Estimates from a network trained on simulations for known or invented materials (not calculations):

1. PdW₄C₂ (space group Cmcm): ML-r2SCAN single-crystal elastic constant C33 493 GPa